# Output of a DFT surrogate

In2MgTe2Se2 [C2, No. 5]
functional: ML-r2SCAN+rVV10 and r2SCAN
effective mass of the hole polaron: 0.54 mₑ

AlOF [Pmmn, No. 59]
functional: ML-r2SCAN+rVV10 and r2SCAN
effective mass of the hole polaron: 6.8 mₑ

Sn2O3S [Cm, No. 8]
functional: ML-r2SCAN+rVV10 and r2SCAN
effective mass of the hole polaron: 4.1 mₑ

ScGaO2S [P4mm, No. 99]
functional: ML-DFT-r2SCAN
effective mass of the hole polaron: 2.06 mₑ

LaTmS3 [Cm]
functional: ML-r2SCAN+rVV10 and r2SCAN
effective mass of the hole polaron: 1.11 mₑ

calcium zinc selenide (Ca2ZnSe3) [Pmma, No. 51]
functional: ML-DFT-r2SCAN
effective mass of the hole polaron: 1.04 mₑ

strontium magnesium copper selenide (Sr3MgCu8Se8) [P2_1, No. 4]
functional: ML-DFT-r2SCAN
effective mass of the hole polaron: 1.40 mₑ

zinc indium platinum oxide (ZnIn2PtO6) [R3, No. 146]
functional: ML-DFT-r2SCAN
effective mass of the hole polaron: 4.8 mₑ